Properties predicted by machine learning for real and hypothetical materials (not calculations).

Calculations on monoclinic CsNa₂Ga₃Se₂O₄ in No. 5 with ML-DFT (r2SCAN) yield a predicted band gap of 2.88 eV.
With ML-DFT (r2SCAN), we obtain for orthorhombic Y₉In₁₅Si₃Pd₁₀ in No. 21 a predicted band gap of 0.00 eV.
With ML-vdW-DF3-opt2, we obtain for tetragonal cadmium tin diarsenide in No. 122 a predicted band gap of 0.00 eV.
Calculations on tetragonal Mg₂ZrCl₅ in No. 107 with ML-r2SCAN+rVV10 yield a predicted band gap of 0.49 eV.
Calculations on monoclinic Hf₄GeSi₇ in No. 5 with ML-DFT (PBEsol) yield a predicted band gap of 0.00 eV.
Calculations on triclinic BaCaIr₁₀ in No. 1 with ML-DFT (r2SCAN) yield a predicted band gap of 0.00 eV.
With ML-r2SCAN+U, we obtain for cubic BiCu₃Ge₄O₁₂ in No. 204 a predicted band gap of 0.99 eV.
With ML-DFT (r2SCAN), we obtain for tetragonal Ba₃Au₄O₁₂ in No. 123 a predicted band gap of 0.00 eV.